Approximate values from a learned model for possibly hypothetical materials.

## SrAl4O7 (001) [C2/c] covered by Rb2Se (110) [Fm-3m]
ML-r²SCAN+rVV10 with HSE06 band edges results
valence offset (film less substrate): 2.0 eV

## W3As4Se12 (P31m)
ML-r2SCAN meta-GGA results
predicted band gap: 0.9 eV

## Cs6Zr2VCu6Se12 (C222)
ML-r²SCAN and r²SCAN+rVV10 results
electronic permittivity: 5.5

## PmHO (R-3m)
ML-HSE06 hybrid DFT results
remark: 4f levels left out
predicted band gap: 4.0 eV

## intermetallic LaPt4In4 (P63/mmc)
ML-r2SCAN meta-GGA results
bulk modulus: 119 GPa

## Y (0001)/Y2Si2O7 (110) (thortveitite structure)
ML-r²SCAN+rVV10 results
remark: this method failed a lab check
work of separation: 1.5 J/m²

## Zn0.625Mg0.375O/Ga0.8125Al0.1875N on AlN(0001)
ML-HSE06 + spin-orbit coupling results
remark: this method failed a lab check
hole barrier from the first layer into the second: -0.1 eV

## ZrOs2 deposited on diamond (110)
ML-r²SCAN with HSE06 band edges results
remark: this method failed a lab check
electron barrier: 4.2 eV

## glassy Al11As11Sb17Se27S34 (at.%)
an ML model of a learned potential results
density: 4.0 g/cm³

## barium vanadium sulfide (BaV7S9) (P4/mmm)
ML-r2SCAN meta-GGA results
resistivity at 300 K: 141 μΩ cm

## gold palladium bromide (Au2PdBr5) (Cmcm)
ML-HSE06 hybrid DFT results
predicted band gap: 0.0 eV

## Mg7CdGe4S16 (P1)
ML-r2SCAN meta-GGA results
electronic permittivity by r2SCAN: 4.5

## crystalline Nb3HfC4/a-Al2O3 stack, with 4.5 interfacial O atoms per nm²
ML-r2SCAN meta-GGA results
remark: a learned potential made the glass
unrelaxed work of separation: 2.5 J/m²

## Ag (100)/single-layer Sb2Te3 junction
ML-r²SCAN+rVV10 results
unrelaxed work of separation: 0.9 J/m²

## CoGeTe (Pbca), nitrogen-for-tellurium substitution (N_Te)
ML-HSE06 hybrid DFT results
remark: further charges may be stable
transition level above valence band (0/-1): 0.3 eV

## ZnZrO3 (R-3), (0001) surface, from the bulk band edges
ML-r2SCAN meta-GGA results
ionization potential: 6.8 eV

## a-SiO2/a-HfO2 (oxide layer: 50% Pb + 50% Zr)
ML-r2SCAN meta-GGA results
remark: a learned potential made the glass; this method failed a lab check; the HfO2 is largely crystalline
threshold shift: -0.53 V

## scandium thallium boride (Sc3TlB) (Pm-3m)
ML-PBEsol + spin-orbit coupling results
resistivity at 300 K: 95 μΩ cm

## glassy Si5Sb28Te22Se45 (at.%)
an ML model of a learned potential results
density: 5.1 g/cm³

## CuInZrTe2S(100) (Pnma)
ML-r²SCAN+rVV10 results
ionization potential: 4.5 eV

## Sn2Ca (P-3m1), (01-11) surface
ML-r²SCAN+rVV10 results
surface energy: 0.6 J/m²

## hafnium tin oxide (Hf2SnO6) (P21/c)
ML-r2SCAN meta-GGA results
electronic permittivity: 4.3

## Pd (110)/single-layer PbI2 junction
ML-r²SCAN+rVV10 with HSE06 band edges results
remark: this method failed a lab check
electron barrier: 0.9 eV

## a-SiO2/a-HfO2 (oxide layer: 75% Ce + 25% Cs)
ML-r2SCAN meta-GGA results
remark: a learned potential made the glass; this method failed a lab check; the HfO2 is largely crystalline
threshold shift: -0.71 V